Machine-learning estimates, not calculations

Compound, Symmetry, Case, Functional, Migration barrier [eV]
fluorite-type calcium fluoride, "Fm-3m, #225", "As diffusing interstitially, -1 charge state", estimated HSE06, 0.68